A fitted model's guesses (not first-principles results).

| Compound | Space group | Theory | Remark | Highest phonon wavenumber at q = 0 (without LO–TO splitting) [cm⁻¹] |
|---|---|---|---|---|
| LaMnAl₁₁O₁₉ | P6₃mc, hexagonal | ML-r2SCAN+U | without LO-TO splitting | 887 |
| BaYFeMnO₅ | Cm, monoclinic | ML-r2SCAN+U | without LO-TO splitting | 656 |
| La₂ZrS₅ | Pnma, orthorhombic | ML-r²SCAN | without LO-TO splitting | 346 |
| Sc₈Sb₄S₃ | C2/m, monoclinic | ML-r²SCAN | without LO-TO splitting | 326 |